Output of a DFT surrogate for materials that may not exist (not first-principles results)

When a neutral Al monovacancy (v_{Al}) in VCr₂AlC₂ in P6₃/mmc (Al-rich) is calculated with ML-r2SCAN meta-GGA, the defect formation enthalpy ΔHf is 2.4 eV.